Surrogate-model predictions for known or invented materials:

ML-r2SCAN meta-GGA run on Ni2AuSn (P4/mmm), (105) surface finished: surface energy per unit area = 1.1 J/m^2
ML-r²SCAN+rVV10 run on Ba6SnN2 (C2/c, no. 15), (021) surface plane finished: surface energy per unit area = 0.4 J/m^2
ML-r2SCAN meta-GGA run on Ca2MgScAlSiS8 (P21/m, no. 11), (110) surface plane finished: surface energy per unit area = 0.6 J/m^2
ML-r2SCAN meta-GGA run on HfY2 (P6/mmm), (21-30) surface finished: surface energy per unit area = 1.3 J/m^2
ML-r²SCAN+rVV10 run on Ba4ZrSe6 (R-3c), (01-12) surface finished: surface energy per unit area = 0.7 J/m^2
ML-DFT (PBEsol) run on Ho2Os2Al (Immm), (001) surface finished: surface energy per unit area = 1.5 J/m^2
ML-r²SCAN+rVV10 run on Y4BiS2 (Cmcm), (110) surface finished: surface energy per unit area = 1.1 J/m^2
ML-r2SCAN meta-GGA run on Cr4Ni15Zn (P4/mmm, no. 123), (112) surface plane finished: surface energy per unit area = 2.3 J/m^2
ML-r2SCAN meta-GGA run on ZnIr7N16 (P1, no. 1), (010) surface plane finished: surface energy per unit area = 1.2 J/m^2
ML-r²SCAN+rVV10 run on LaHfN2 (P63/mmc, no. 194), (10-10) surface plane finished: surface energy per unit area = 1.6 J/m^2
ML-r²SCAN+rVV10 run on CaLaAsTe (R3m), (11-20) surface finished: surface energy per unit area = 1.0 J/m^2
ML-r2SCAN meta-GGA run on Zr3BC3 (P63/mmc, no. 194), (10-10) surface plane finished: surface energy per unit area = 2.2 J/m^2